Estimated by a model fitted to DFT

surrogate HSE06 hybrid DFT run on GaAs, N_As-Ti_Ga associate (remark: shallow levels aren't counted) finished: acceptor ionization energy (0/-1) = 1.32 eV